Approximate values from a learned model for real and hypothetical materials:

[ML-r2SCAN] amorphous Si95Y5 oxide (remark: a learned potential made the glass): form. energy = -2.95 eV/atom
[ML-r²SCAN+D3] non-crystalline S-Se-Ge (29 at.% Se and 10 at.% Ge, balance S) (remark: a learned potential made the glass): form. energy = -0.02 eV/atom